AgLa₃Mg₄Sr₂ in P-1 was studied in ML-DFT-r2SCAN, where its CIE L* equals 82.5. NbFeCo2 in P4/mmm was studied in ML-DFT-r2SCAN, where its CIE L* equals 83.3. Within ML-r2SCAN+rVV10, NbTeTi in P4/nmm is found to have a CIE L* of 73.7. Within ML-DFT-r2SCAN, Eu₂GaZn in Amm2 is found to have a CIE L* of 76.9. Within ML-DFT-r2SCAN, Ti24Sn2P11 in Pm is found to have a CIE L* of 77.1. Within ML-DFT-r2SCAN, Ag₃La₂Mg₆ in P-62m is found to have a CIE L* of 85.6. Within ML-DFT-r2SCAN, BaIn₃La₂NiSn in Amm2 is found to have a CIE L* of 78.0. Al₅Ca₂SnSr₃ in P-6m2 was studied in ML-DFT-r2SCAN, where its CIE L* equals 78.7. Ba₂CCoPd in R3m was studied in ML-DFT-r2SCAN, where its CIE L* equals 70.7. Within ML-DFT-r2SCAN, Al₂Au₄ScTi in P4/mmm is found to have a CIE L* of 75.3. Within ML-DFT-r2SCAN, S₂SeY₃ in P-3m1 is found to have a CIE L* of 87.2. Ni₂Pt₂Zn₇ in Imm2 was studied in ML-DFT-r2SCAN, where its CIE L* equals 80.2. Eu₃P₆Si₄ in P2₁/m was studied in ML-DFT-r2SCAN, where its CIE L* equals 63.7. Within ML-r2SCAN+rVV10, Se₄SrY₃ in Cmmm is found to have a CIE L* of 63.7. Dy₄Ga₂InPd in R-3m was studied in ML-DFT-r2SCAN, where its CIE L* equals 76.9. NaY12Al3In3Si14 in Cmm2 was studied in ML-DFT-r2SCAN, where its CIE L* equals 75.9. Within ML-DFT-r2SCAN, Ga₁₁Ti₄Zn in P4mm is found to have a CIE L* of 80.1. Ag₄AsGa₂ in P-1 was studied in ML-DFT-r2SCAN, where its CIE L* equals 85.0. Fe2SnZrSe in P4/mmm was studied in ML-DFT-r2SCAN, where its CIE L* equals 75.8. Hf₂Ru₃Zn₂ in C2/m was studied in ML-DFT-r2SCAN, where its CIE L* equals 77.9. AuCHf in P-6m2 was studied in ML-DFT-r2SCAN, where its CIE L* equals 72.0. Within ML-DFT-r2SCAN, Co₅Ti₄Zn in P4/mmm is found to have a CIE L* of 77.1. Sr2LaZn2 in P4/mbm was studied in ML-DFT-r2SCAN, where its CIE L* equals 82.6. Within ML-DFT-r2SCAN, Ge₃Sr₂Tl₅ in R3m is found to have a CIE L* of 81.8. Within ML-DFT-r2SCAN, LaReRhSi₂ in P4/nmm is found to have a CIE L* of 75.0. In₅Mg₅Pr₂Rh₂ in R-3m was studied in ML-DFT-r2SCAN, where its CIE L* equals 79.4. Within ML-DFT-r2SCAN, NbNi₂Sb₂Zn in I-42d is found to have a CIE L* of 75.1. Within ML-DFT-r2SCAN, As₄CuHg₂LaP in Fm-3m is found to have a CIE L* of 74.1. Mo₅Sc₂ in R-3m was studied in ML-DFT-r2SCAN, where its CIE L* equals 82.5. AuBaGe₃Sr in Fmmm was studied in ML-DFT-r2SCAN, where its CIE L* equals 72.2. CoGeSe₂Y₄ in P2/m was studied in ML-r2SCAN+rVV10, where its CIE L* equals 66.2. Ga₂Ni₅Sr in Immm was studied in ML-DFT-r2SCAN, where its CIE L* equals 82.9.